compound	space group	system	functional	remark	result
I4/mmm SrO2(001) covered by Pca21 ZrO2(100)	-	-	ML-r2SCAN+rVV10 with HSE06 band edges	-	VBO (ZrO2 relative to SrO2) -1.0 eV
CaCu4Zn8	I4/mmm	Zn and Cu on each other's sites, charge: 0	ML-DFT (r2SCAN)	-	energy required to interchange two atoms on nearby lattice sites 0.1 eV
NiGe on AlN(0001)	-	-	ML-DFT (r2SCAN)	-	γ_int 2.2 J/m2
rubidium molybdenum nitride (Rb3MoN3)	R3m	-	ML-hybrid DFT (HSE06)	-	high-frequency dielectric constant ε∞ 4.2
lanthanum chromium oxide (La2CrO6)	P-1	(100) facet	ML-DFT (r2SCAN)	-	surface energy σ 0.5 J/m2
intermetallic Sc3Zn2Al	Cmmm	-	ML-DFT (r2SCAN)	-	formation enthalpy -0.4 eV per atom
Ba2Bi3SbO9	P63/m	K_Ba defect, optimal growth conditions for forming the defect	ML-r2SCAN with HSE06 band edges	further charges may be stable	defect formation energy with EF halfway between the VBM and CBM 0.0 eV
barium magnesium tungstate	Fm-3m	Fr_Ba defect, optimal growth conditions for forming the defect	ML-r2SCAN with HSE06 band edges	further charges may be stable	defect formation energy with EF halfway between the VBM and CBM 0.8 eV
Mg2PoSe	I-42d	Mg_i defect, optimal growth conditions for forming the defect	ML-r2SCAN+rVV10 with HSE06 band edges	further charges may be stable	defect formation energy with EF halfway between the VBM and CBM 0.5 eV
Rb5Ca10Br2Cl2F21	Cmcm	-	ML-DFT (r2SCAN)	-	predicted electronic band gap 5.3 eV
intermetallic Sr2AuIn8	P4/mmm	(001) facet	ML-DFT (r2SCAN)	-	surface energy σ 0.6 J/m2
lanthanum manganese carbide (LaMnC2)	Cc	-	ML-DFT (r2SCAN)	-	ħω_p 1.5 eV